# Surrogate-model predictions (not calculations)

Calculations on Ca3Sc2Sb4 (C2/m, #12) with ML-r2SCAN+rVV10 yield a formation energy per atom of -1.07 eV atom⁻¹.
With ML-DFT-r2SCAN, we obtain for Fe6Pt13Rh13 (Amm2, #38) a formation energy per atom of -0.17 eV atom⁻¹.
Calculations on CsPd2F5 (Imma, #74) (temperature: 300) with ML-DFT-r2SCAN yield an average lattice thermal conductivity κ_L at room temperature without isotope scattering (Boltzmann transport equation, r2SCAN) of 1.04 W m⁻¹ K⁻¹.
Calculations on AuTi/HfSiO4, interfacial oxygen 2 nm⁻² with ML-DFT-r2SCAN (remark: a learned potential made the glass; this method failed a lab check) yield an EWF of 4.26 eV.
With ML-DFT-r2SCAN, we obtain for a dilute Nb solute in Au (Fm-3m) a solution enthalpy referenced to the pure solute element of 0.14 eV.
Calculations on tantalum on the zinc site in ZnTaO3F (P-1, #2) with ML-r2SCAN with HSE06 band edges (remark: further charges may be stable) yield a transition level ε(-1/0) measured from the VBM of 4.94 eV.
Calculations on Lu3Pd2 (I4/mmm, #139) with ML-DFT-r2SCAN yield an intrinsic resistivity at 300 K of 21.6 uOhm cm.
With ML-DFT-HSE06, we obtain for C16H16O5 (P63) an ε_∞ of 2.70.
With ML-r2SCAN+rVV10, we obtain for glassy Ta0.11Si0.78C0.11 (mass density 2.483 g cm⁻³) (remark: a learned potential made the glass) a formation energy per atom of 0.20 eV atom⁻¹.
Calculations on monoclinic Ga2O3(100) on an orthorhombic AlGaN2(100) [wurtzite (11-20)] substrate with ML-r2SCAN+rVV10 (remark: this method failed a lab check) yield a W_sep of 2.48 J/m².
With ML-DFT-r2SCAN, we obtain for crystalline MgMo/HfO2 (remark: a learned potential made the glass) a work of separation W_sep without relaxation of 2.47 J/m².
With ML-r2SCAN with HSE06 band edges, we obtain for InAs(001) covered by AgZn (remark: this method failed a lab check) an n-type Schottky barrier height of -0.34 eV.
With ML-r2SCAN+rVV10 with HSE06 band edges, we obtain for a vanadium substitutional on cadmium in ordered Hg0.5Cd0.5Se0.5S0.5 (R3m, #160) (growth conditions most conducive to defect formation) (remark: further charges may be stable) a defect formation energy E^f for a mid-gap Fermi level of 0.88 eV.
Calculations on Ca3Pb(CO3)4 (R32, #155) with ML-DFT-r2SCAN yield a hole mass of 4.3 m_0.
Calculations on the Sc6ZnSe2 (10-10) surface (P-62m, #189) with ML-RPBE yield a DFT-RPBE OOH adsorption energy of 1.43 eV.
With ML-r2SCAN+rVV10, we obtain for the AgCdInS3 (021) surface (Cm, #8) a VBM depth below vacuum of 5.95 eV.